Formula  Symmetry  System  Method  Remark  Result
barium selenite  #11  -  ML-HSE06 hybrid DFT  -  ρ 4.99 g/cc
NASICON-type RbSn2(PO4)3  -  -  ML-r²SCAN shifted to the HSE06 gap  -  refractive index at 589 nm (E ⊥ c) 1.63
Y8Sn3Te5  #166  -  ML-r²SCAN+rVV10  -  CIELAB lightness 66.5
RbMgF3  P212121  -  ML-r2SCAN meta-GGA  -  estimated volume deformation potential of the band gap a_V -6.48 eV
MgCoCuZn2As3  #1  -  ML-r²SCAN+rVV10  -  solar energy absorption of an opaque layer 55.4 %
Cs2KCl3  #164  -  ML-r²SCAN+rVV10 shifted to the HSE06 gap  -  absorption threshold for vertical transitions at α = 1 μm⁻¹ 6.35 eV
CaRhIrAs2  #119  -  ML-r2SCAN meta-GGA  -  √⟨v_F²⟩ 5.38 ×10⁵ m/s
La2YZrAu4  #10  -  ML-r2SCAN meta-GGA  -  transverse elastic wave velocity v_t 1.45 km s⁻¹
Ir2ZrGa  #123  -  ML-r2SCAN meta-GGA  -  energy of the lowest-lying plasmon 16.7 eV
sodium hexafluorostannate  #162  -  ML-r²SCAN shifted to the HSE06 gap  -  long-wavelength index of refraction 1.391
CdIn2Ga2HgTe2Se6  #99  -  ML-r²SCAN+rVV10 and r²SCAN  -  average ħω_LO 17.7 meV
Ca-terminated orthorhombic perovskite-type CaZrO3(010) with a Nb(110) overlayer  -  -  ML-r²SCAN+rVV10  -  interfacial separation 2.37 angstrom
SrGdBRuO6  #15  -  ML-r²SCANh  -  estimated minimum direct energy gap 1.58 eV
GaIn2  #65  -  ML-r2SCAN meta-GGA  -  daylight transmission at 10 nm thickness 11.2 %
Li6CuLa4O10  #2  -  ML-r2SCAN meta-GGA  -  estimated volume deformation potential of the band gap a_V 0.85 eV
Mg11YSe4S8  #1  -  ML-r²SCANh  -  V/N 22.7 Å³ per atom
Zr2SiAl2  #127  -  ML-r2SCAN meta-GGA  -  θ_Debye 500 K
Ca4V7CrGa2Ru8  #72  -  ML-r2SCAN meta-GGA  -  V/N 17.2 Å³ per atom
Dy2Tl3Sb9Se15S4  P-1  -  ML-r²SCAN+rVV10 shifted to the HSE06 gap  -  absorption threshold for vertical transitions at α = 10 μm⁻¹ 2.15 eV
Fe6CoPd5  #71  -  ML-r2SCAN meta-GGA  -  cohesive energy per atom 4.50 eV/atom
Cu2Au4PtIn  R-3m  -  ML-r2SCAN meta-GGA  -  absorptive part of the interband relative permittivity at 3 eV 8.5
In3GaP4  #215  Al dopant on a P site, in the growth that favours it most  ML-r²SCAN with HSE06 band edges  further charges may be stable  defect formation energy at the valence band maximum (q = -1) 3.61 eV
calcium gallate  #33  interstitial H, in the growth that favours it most  ML-r²SCAN with HSE06 band edges  further charges may be stable  defect formation energy at the valence band maximum (q = +1) -2.24 eV
molybdenum triselenide  #11  -  ML-r²SCAN+rVV10  -  Pugh's ratio B/G 1.69